Machine-learning estimates, not calculations

surrogate HSE06 predicts that K on Al's site next to interstitial Li in B3 AlAs has a binding energy (positive if they attract) (K_Al(0) + Li_i(+1) → K_Al–Li_i(+1)) of 0.5 eV.